Estimates from a network trained on simulations for real and hypothetical materials (not first-principles results)

[ML-HSE] Ni8Pt2Ga (C2/m): estimated bandgap = 0.00 eV
[ML-r²SCAN] Ti2ZnN (R-3m), (01-12) slab: r²SCAN adsorption energy of F = -2.44 eV
[ML-r²SCAN] RbNiSb (Pnma), (010) slab: γ_surf = 0.31 J/m2
[ML-r²SCAN+rVV10] amorphous Al45Hf30Sr25 oxide (remark: a learned potential made the glass): E-modulus = 104 GPa
[ML-r²SCAN+rVV10] Hf2MnV3CoNi4 (P2/m), (113) slab: γ_surf = 2.63 J/m2
[ML-r²SCAN+rVV10] amorphous Ag38Si11Ge8Nb43 (remark: a learned potential made the glass): mass density = 8.52 g cm⁻³
[ML-r²SCAN] amorphous Zr70Al18P12 (remark: a learned potential made the glass): mass density = 5.82 g cm⁻³
[ML-r²SCAN+rVV10 with HSE06 band edges] Fe(110) on top of ZrO2(111) (baddeleyite structure): Schottky barrier to the conduction band = 1.27 eV
[ML-r²SCAN+rVV10] Ca4MnSe5 (I-4): valence-band hole effective mass = 5.7 mₑ
[ML-r²SCAN] SrCu2Sb2 (I4/mmm), copper–antimony anti-site defect pair, charge: 0: energy cost of swapping two nearby atoms = 1.64 eV
[ML-r²SCAN+rVV10] two-layer La2TeI2 slab (remark: this method failed a lab check): reversible work of separation per unit interface area = 0.206 J/m2
[ML-r²SCAN+U] AlZrNbO6 (P3m1), (11-20) surface: E_vac − E_VBM = 7.44 eV
[ML-r²SCAN] crystalline Ti3ZrC4 on amorphous Al2O3 (remark: a learned potential made the glass; this method failed a lab check): eWF = 4.61 eV
[ML-r²SCAN] Ba2Ga3Ge (P3m1): estimated bandgap = 0.00 eV
[ML-r²SCAN] Ca5Au3 on top of GaN(000-1): γ_int = 0.99 J/m2
[ML-r²SCAN] a-Co0.47Fe0.36Cu0.05B0.12 (remark: a learned potential made the glass; the modulus is about 15% above a fully relaxed glass's): E-modulus = 159 GPa